Machine-learning estimates (not simulated directly).

We ran ML-r2SCAN+rVV10 with HSE06 band edges on RbMnF$_3$(100)/Cu$_3$TaTe$_4$(110) and found that its hole barrier from RbMnF$_3$ into Cu$_3$TaTe$_4$ is -1.71 eV.
When Sr$_3$GeO(010)/HfSiO$_4$(101) is calculated with ML-r2SCAN+rVV10 with HSE06 band edges, the hole barrier from Sr$_3$GeO into HfSiO$_4$ is 5.06 eV.
We ran ML-HSE06 on PuNH [P4/nmm] and found that its estimated electronic band gap is 0.64 eV.
We ran ML-r2SCAN on the (001) surface of Na2CuAsSe2S2 [C2] and found that its VBM depth below vacuum is 4.71 eV.